Rough figures, taken from calculations and perturbed at random.

Approximate r²SCAN+rVV10 with HSE06 band edges | a monoclinic AlGa3N4(010) [wurtzite (11-20)]/orthorhombic RbO(011) stack | valence band offset of AlGa3N4 with respect to RbO | -1.37 eV
The approximate r²SCAN+rVV10 with HSE06 band edges functional places the valence band offset of AgAlS2 with respect to SrSnO3 for I-42d AgAlS2(101) on Pnma SrSnO3(010) at 0.7 eV.
Density functional theory with approximate r²SCAN+rVV10 with HSE06 band edges puts the valence band offset of InGaSb2 with respect to K2HgO2 for a tetragonal InGaSb2(001) [zincblende (100)]/tetragonal K2HgO2(001) stack at 3.01 eV.
Density functional theory with approximate r²SCAN+rVV10 with HSE06 band edges puts the valence band offset of CaCl2 with respect to Y2O3 for an orthorhombic CaCl2(010)/cubic Y2O3(110) stack at about -0.3 eV.
The approximate r²SCAN+rVV10 with HSE06 band edges number for the valence band offset of GaF3 with respect to LaSb5O12 of a rhombohedral GaF3(10-14)/rhombohedral LaSb5O12(10-14) stack is -3.18 eV.
Based on approximate r²SCAN+rVV10 with HSE06 band edges, the valence band offset of MgAl2O4 with respect to GaN for Fd-3m MgAl2O4(111) on P63mc GaN(11-20) is estimated at -0.53 eV.
We report the approximate r²SCAN+rVV10 with HSE06 band edges valence band offset of CaGeN2 with respect to C for I-42d CaGeN2(110) on Fd-3m C(110) as 0.13 eV.
What does approximate r²SCAN+rVV10 with HSE06 band edges give for the valence band offset of BiAlO3 with respect to MgF2 of a rhombohedral BiAlO3(11-20)/tetragonal MgF2(100) stack? 3.03 eV.
For a trigonal Si3N4(10-10)/trigonal GeO2(10-10) stack, we find the approximate r²SCAN+rVV10 with HSE06 band edges valence band offset of Si3N4 with respect to GeO2 to be 2.4 eV.
When a trigonal ZrS2(0001)/cubic CdTe(110) stack is treated with approximate r²SCAN+rVV10 with HSE06 band edges, the valence band offset of ZrS2 with respect to CdTe is -1.4 eV.
Applied to a rhombohedral NiBr2(0001)/cubic BeSe(111)A stack, approximate r²SCAN+rVV10 with HSE06 band edges gives the valence band offset of NiBr2 with respect to BeSe as -1.7 eV.
In the approximate r²SCAN+rVV10 with HSE06 band edges description of a hexagonal BN(0001)/monoclinic ZnSiO3(110) stack, the valence band offset of BN with respect to ZnSiO3 is 3.10 eV.
We consider P42/mnm MgF2(101) on Pnma MgB4(001), for which the approximate r²SCAN+rVV10 with HSE06 band edges valence band offset of MgF2 with respect to MgB4 is about -6.9 eV.
Turning to an orthorhombic SrZrO3(001)/tetragonal MnF2(100) stack, the approximate r²SCAN+rVV10 with HSE06 band edges valence band offset of SrZrO3 with respect to MnF2 amounts to -0.9 eV.
